compound & symmetry & system & theory & remark & result \\
\hline
CuC5 & R-3m & - & ML-DFT (r2SCAN) & - & bulk modulus 161 GPa \\
trigonal HfTi$_2$O$_6$ & #162 & - & ML-DFT (r2SCAN) & - & bulk modulus 226 GPa \\
NiZr on amorphous HfO2 & - & - & ML-DFT (r2SCAN) & a learned potential made the glass & unrelaxed work of separation 3.29 J/m² \\
TiGe$_2$/CdS(0001) metal-semiconductor junction & - & - & ML-DFT (r2SCAN) & - & interface energy 0.18 J/m² \\
InP(111)B/Ba$_2$MgWO$_6$(110) heterojunction & - & - & ML-r2SCAN+rVV10 with HSE06 band edges & - & valence offset (film less substrate) 2.74 eV \\
Ti(10$\bar{1}$0) on an AgInSe$_2$(101) substrate, coincidence cell 2 & - & - & ML-r2SCAN+rVV10 with HSE06 band edges & this method failed a lab check & electron barrier -0.11 eV \\
TaPt gate electrode on a-HfO$_2$ & - & - & ML-DFT (r2SCAN) & a learned potential made the glass & unrelaxed work of separation 3.06 J/m² \\
Sc2ZnB6 & R-3m & - & ML-DFT (r2SCAN) & - & predicted band gap 0.00 eV \\
HfTe$_2$(0001) on top of MgAl$_2$O$_4$(110) & - & - & ML-r2SCAN+rVV10 & this method failed a lab check & work of separation 0.31 J/m² \\
a-In$_{0.55}$Zn$_{0.32}$Sn$_{0.13}$O$_x$ & - & - & ML-r2SCAN+rVV10 & a learned potential made the glass & Young's modulus 108 GPa \\
orthorhombic GeS(230) surface & #62 & - & ML-r2SCAN+D4 & - & surface energy 0.29 J/m2 \\
orthorhombic ScMg$_{12}$ & #74 & - & ML-DFT (r2SCAN) & - & formation energy 0.01 eV/atom \\
cubic ordered Mg$_3$Sb$_{0.5}$As$_{1.5}$(110) surface & #206 & - & ML-DFT (r2SCAN) & - & ionization energy 4.59 eV \\
YNbO$_4$(22$\bar{1}$) on top of Ni$_3$P(110) & - & - & ML-r2SCAN+rVV10 & this method failed a lab check & work of separation 1.33 J/m² \\
NiGe(101) on a Ca$_4$As$_2$O(001) substrate & - & - & ML-r2SCAN+rVV10 with HSE06 band edges & this method failed a lab check & electron barrier 0.75 eV \\
orthorhombic Cs$_2$HgSnS$_4$ & #19 & neutral Hg vacancy, in the mercury-rich limit & ML-r2SCAN+rVV10 & - & formation energy 2.13 eV \\
Cd2AsI & P-3 & - & ML-DFT (r2SCAN) & without LO-TO splitting & highest zone-center phonon frequency 225 cm-1 \\
tetragonal LiY$_2$InSe$_4$ & #121 & Li vacancy, under the most favorable growth conditions for the defect & ML-r2SCAN with HSE06 band edges & further charges may be stable & formation energy with Fermi level in mid gap -0.18 eV \\
MgTe$_2$(110)/Si(110) heterojunction & - & - & ML-r2SCAN+rVV10 with HSE06 band edges & - & valence offset (film less substrate) -0.48 eV \\
AlAsSb (Sb fraction 0.375)/In$_{0.5}$Ga$_{0.5}$As$_{0.5}$P$_{0.5}$ heterojunction, strained to InP (001) & - & - & ML-HSE06 + SOC & this method failed a lab check & electron barrier from the first layer into the second -0.56 eV \\
tetragonal AgGa$_2$SbSe$_2$ & #119 & Se vacancy & ML-r2SCAN+rVV10 with HSE06 band edges & further charges may be stable & transition level above valence band (0/-1) 0.47 eV \\
orthorhombic Cs$_4$Sr$_6$WO$_7$F$_8$ & #43 & - & ML-DFT (r2SCAN) & - & bulk modulus 53 GPa \\
tetragonal BiCuCr$_2$O$_8$ & #119 & neutral O vacancy, in the oxygen-rich limit & ML-DFT (r2SCAN) & - & formation energy 2.80 eV \\
Ni3SiO5 & P-3 & - & ML-DFT (r2SCAN) & - & electronic permittivity 4.43 \\